Estimated by a model fitted to DFT

compound; functional; remark; ideal work of separation (W_sep) [J m-2]
Im3̄m Li(110)/Pnma CaZrO₃(010) stack; ML-predicted r2SCAN+rVV10; this method failed a lab check: work of separation; 1.11
P4/mmm SrNb4O6(001) on Fm-3m Rh2P(100); ML-predicted r2SCAN+rVV10; -; 2.26
P4/mbm Hf₃Ge₂(100)/I4₁22 CdAs₂(110) stack; ML-predicted r2SCAN+rVV10; this method failed a lab check: work of separation; 2.11
P6₃/mmc VP(101̄0)/F4̄3m InAs(110) stack; ML-predicted r2SCAN+rVV10; this method failed a lab check: work of separation; 1.27
P6₃/mmc NiSb(101̄0)/I4̄2m Zr₃GeO₈(001) stack; ML-predicted r2SCAN+rVV10; this method failed a lab check: work of separation; 0.42
P3̄m1 Sm₂O₂S(0001)/P4₃2₁2 Cu₂S(102) stack; ML-predicted r2SCAN+rVV10; -; 0.75
P6/mmm LaGa₂(0001)/Fd3̄m LaNi₂(111) stack; ML-predicted r2SCAN+rVV10; -; 2.29
P-6m2 NbN(10-10) on Pnma GeS(001); ML-predicted r2SCAN+rVV10; this method failed a lab check: work of separation; 0.63
Pnma NiSi(111)/Fm3̄m Pd(111) stack; ML-predicted r2SCAN+rVV10; -; 4.45
Fm-3m PbSe(100) on P-3m1 MgI2(0001); ML-predicted r2SCAN+rVV10; -; 0.23
P63/mmc AuSn(10-11) on Fm-3m ScSb(100); ML-predicted r2SCAN+rVV10; -; 1.15
Fm-3m TiN(100) on P63/mmc Re(0001); ML-predicted r2SCAN+rVV10; -; 2.82
Fm3̄m HgPo(110)/I4/m Nb₅Te₄(100) stack; ML-predicted r2SCAN+rVV10; -; 0.82
Im3̄m Cr(110)/I4̄2d SiO₂(001) stack; ML-predicted r2SCAN+rVV10; this method failed a lab check: work of separation; 2.61
Pm-3m PrHg(110) on Fm-3m Au(111); ML-predicted r2SCAN+rVV10; -; 2.42
Fm3̄m NbN(100)/I4₁md NbAs(001) stack; ML-predicted r2SCAN+rVV10; -; 3.06
F4̄3m NdPdBi(110)/Fm3̄m KBr(100) stack; ML-predicted r2SCAN+rVV10; -; 0.47
Cmcm CaAg(010) on Fddd RuAl2(111); ML-predicted r2SCAN+rVV10; this method failed a lab check: work of separation; 1.66
I4/m Nb₅Se₄(110)/Pbam Y₄C₅(110) stack; ML-predicted r2SCAN+rVV10; -; 1.47
Fd3̄m ZnAl₂O₄(110)/Fm3̄m NaBr(110) stack; ML-predicted r2SCAN+rVV10; -; 0.71
P6₂22 TaGe₂(0001)/R3̄c Al₂O₃(0001) stack; ML-predicted r2SCAN+rVV10; this method failed a lab check: work of separation; 1.52
P6₃/mmc V₂GaC(0001)/Cmcm Ca₃VN₃(100) stack; ML-predicted r2SCAN+rVV10; this method failed a lab check: work of separation; 1.62
R3̄m Ba₃P₂O₈(0001)/Pnma NdBO₃(011) stack; ML-predicted r2SCAN+rVV10; -; 1.18
P42/mnm CrO2(100) on R3m NiS(11-20); ML-predicted r2SCAN+rVV10; -; 0.84
Fm-3m Rb2SnCl6(111) on P-3m1 MgI2(0001); ML-predicted r2SCAN+rVV10; -; 0.21
Pm3̄m FeNi₃(100)/Fd3̄m Bi₂Ir₂O₇(100) stack; ML-predicted r2SCAN+rVV10; -; 2.46
Pa-3 PdSb2(110) on Pm-3m YAg(110); ML-predicted r2SCAN+rVV10; -; 2.57
Pm-3m PrCd(111) on P63/mmc Co(0001); ML-predicted r2SCAN+rVV10; -; 2.94
Pm-3m HfIr3(100) on I41md NbP(103); ML-predicted r2SCAN+rVV10; -; 4.72
Fd3̄m ZnGa₂O₄(100)/F4̄3m GaAs(110) stack; ML-predicted r2SCAN+rVV10; -; 1.75
Pbcm CaNb₂O₄(100)/Cmcm Sr₃Sn₂O₇(100) stack; ML-predicted r2SCAN+rVV10; -; 0.91
P6₃/mmc Ti₂InN(0001)/Pbcn Mo₂C(111) stack; ML-predicted r2SCAN+rVV10; -; 4.46